Rough figures, taken from calculations and perturbed at random

Within approximate HSE06, Sc in place of one Hf atom next to substitutional Sc on the Hf sublattice in polar orthorhombic HfO2 is found to have a binding energy for E_F pinned at the conduction band's bottom of 0.01 eV.